Estimated by a model fitted to DFT

According to ML-HSE06, a Zn_Si substitution next to interstitial O in α-quartz SiO2 has a fixed-charge binding energy (q = 0) of 2.23 eV.